Calculated results with some random noise added

* GaN (gallium nitride), defect pair of Al replacing Ga and Mn replacing Ga: approximate HSE06 Ec − ε(+/2+) 2.7 eV